Values estimated by a neural network for materials that may not exist (not first-principles results):

Within an ML model of the study of a defect (r2SCAN+rVV10, against HSE06's band edges, with one trapped carrier's self-interaction removed), vanadium at the Mg position in ordered Mg0.4Cd0.6Se (space group I-4m2, tetragonal) (remark: further charges may be stable) is found to have a mid-gap defect formation energy in the most favourable chemical-potential limit of 0.7 eV.